# Output of a DFT surrogate for materials that may not exist

rhombohedral CaAl₆Se₄O₂₈H₁₂ (R-3m) | ML-r2SCAN+rVV10 | hole effective mass in the ab plane 2.72 mₑ
trigonal HgMg₂O₃ (P-3m1) | ML-DFT-r2SCAN | hole effective mass in the ab plane 1.62 mₑ
rhombohedral PtRaF₆ (R-3) | ML-DFT-r2SCAN | hole effective mass in the ab plane 10.1 mₑ
tetragonal ScMgON (P4/mmm) | ML-DFT-r2SCAN | hole effective mass in the ab plane 0.290 mₑ
rhombohedral Na₃AsO₃S (R3c) | ML-DFT-r2SCAN | hole effective mass in the ab plane 16.6 mₑ
trigonal HfEuBr₆ (P-31m) | ML-r2SCAN+rVV10 | hole effective mass in the ab plane 48 mₑ
trigonal Mg₂YPrH₃Cl₇ (P-31c) | ML-DFT-r2SCAN | hole effective mass in the ab plane 5.0 mₑ
trigonal PaAg₂Cs₃Cl₉ (P-3m1) | ML-r2SCAN+U | hole effective mass in the ab plane 15.8 mₑ
Cs9Cu2H21Au (P4/mbm) | ML-DFT-r2SCAN | hole effective mass in the ab plane 1.90 mₑ
S2Rb4BiSb (P-6m2) | ML-r2SCAN+rVV10 | hole effective mass in the ab plane 2.55 mₑ
rhombohedral MoMgF₆ (R-3) | ML-r2SCAN+U | hole effective mass in the ab plane 15.7 mₑ
tetragonal ScSr₂O₃Br (P4/nmm) | ML-r2SCAN+rVV10 | hole effective mass in the ab plane 1.35 mₑ
Rb2Ba2BiAs (P4mm) | ML-r2SCAN+rVV10 | hole effective mass in the ab plane 1.14 mₑ
hexagonal TaCs₂O₃F (P6₃/mmc) | ML-DFT-r2SCAN | hole effective mass in the ab plane 2.60 mₑ
trigonal NaAsTeO₆ (P-31c) | ML-DFT-r2SCAN | hole effective mass in the ab plane 10.0 mₑ
rhombohedral EuRb₄Br₆ (R-3c) | ML-r2SCAN+rVV10 | hole effective mass in the ab plane 48 mₑ